Approximate values from a learned model for real and hypothetical materials (not simulated directly)

ML-r2SCAN+D3 run on a-As–Sb–Se (23 at.% As, 12 at.% Sb and 65 at.% Se) (remark: a learned potential made the glass) finished: estimated E_gap (excl. tail states) = 1.50 eV
ML-HSE06 run on a-Mg0.51Ge0.37Ta0.12Ox (remark: a learned potential made the glass) finished: estimated bandgap with tail states = 4.79 eV
ML-HSE06 run on a-Ga–Ge–S (10 at.% Ga, 9 at.% Ge and 81 at.% S) (remark: a learned potential made the glass) finished: estimated E_gap (excl. tail states) = 2.61 eV
ML-HSE06 run on a-Ge–Si–Sb–Se–S (18 at.% Ge, 5 at.% Si, 25 at.% Sb, 39 at.% Se and 13 at.% S) (remark: a learned potential made the glass) finished: estimated E_gap (excl. tail states) = 1.87 eV